Surrogate-model predictions (not first-principles results):

Compound	Symmetry	System	Functional	Remark	Result
YScO3/La0.5Bi0.5In0.5Y0.5O3 on Ba0.5Sr0.5HfO3(001)	-	-	an ML model of a dielectric-dependent hybrid with spin–orbit coupling	this method failed a lab check	CBO (La0.5Bi0.5In0.5Y0.5O3 relative to YScO3) -1.4 eV
h-BN monolayer/Ta(110)	-	-	ML-r2SCAN+rVV10	-	work of separation without relaxation 0.3 J m⁻²
MnTe7O16	C2	-	ML-r2SCAN meta-GGA	-	bulk modulus 40 GPa
Co3Sn2	P4/mmm	(110) surface plane	ML-r2SCAN meta-GGA	-	surface energy per unit area 1.0 J m⁻²
InY3S6	P21/m	neutral In vacancy, In-rich	ML-r2SCAN meta-GGA	-	defect formation enthalpy ΔHf 3.7 eV
K2CuAlP2	P-4m2	-	ML-r2SCAN+rVV10	-	modulus of rigidity (G) 25 GPa
Sn3Al on amorphous SiO2	-	-	ML-r2SCAN meta-GGA	a learned potential made the glass	ideal work of separation with unrelaxed surfaces 0.1 J m⁻²
PdCu3 on InGaP2(110)	-	-	ML-r2SCAN with HSE06 band edges	this method failed a lab check	n-type barrier height 0.9 eV
yttrium pyrogermanate	C2/m	-	ML-r2SCAN, quasi-harmonic to first order	-	average linear CTE at 300 K (r2SCAN) 2 ppm/K
a-Hf0.7Sn0.3O2 deposited on MoSe2 monolayer	-	-	ML-r2SCAN with hybrid band edges	a learned potential made the glass; this method failed a lab check	CBO (Hf0.7Sn0.3O2 relative to MoSe2) 0.6 eV
crystalline Ir3Ru electrode on a-HfO2	-	-	ML-r2SCAN meta-GGA	a learned potential made the glass; this method failed a lab check	metal gate effective work function 4.9 eV
Y3CaAl	P21/m	-	ML-DFT (PBEsol)	-	bulk modulus 40 GPa